# Learned estimates of DFT results for known or invented materials

formula	method	remark	ΦBp [eV]
LaGe on Ga2AsSb(110)	ML-r²SCAN with HSE06 band edges	this method failed a lab check	0.35